Rough figures, taken from calculations and perturbed at random

crystal, space group, system, method, remark, transition level above valence band (+1/0) [eV]
monoclinic HfO2, P21/c, "H_i interstitial beside an extra, interstitial F atom", approximate HSE06, F_i–H_i can rearrange into a lower defect, 0.63